ML estimates for known or invented materials (not simulated directly)

Task: estimate the ML-HSE06 + SOC result for GaAs0.875P0.125/AlAs0.6875P0.3125 on GaP0.875Sb0.125(001) (remark: this method failed a lab check).
Answer: conduction band offset (AlAs0.6875P0.3125 relative to GaAs0.875P0.125) -0.40 eV

Q: What does ML-HSE06 + SOC give for an InAlAs (75% In)/InGaAs (6.25% In) heterostructure, (110) orientation, at the in-plane lattice constant of In0.375Al0.625As (remark: this method failed a lab check)?
A: The conduction band offset (In0.0625Ga0.9375As relative to In0.75Al0.25As) is -0.17 eV.

Q: What does ML-HSE06 + SOC give for a Ge/ZnMgSe (87.5% Zn) heterostructure, (001) orientation, at the in-plane lattice constant of AlAs0.875Sb0.125 (remark: this method failed a lab check)?
A: The conduction band offset (Zn0.875Mg0.125Se relative to Ge) is 0.18 eV.

Q: What does ML-HSE06 + SOC give for a ZnS0.1875Se0.25Te0.5625/InAsP (68.75% P) heterostructure, (001) orientation, at the in-plane lattice constant of InP (remark: this method failed a lab check)?
A: The conduction band offset (InAs0.3125P0.6875 relative to ZnS0.1875Se0.25Te0.5625) is -0.80 eV.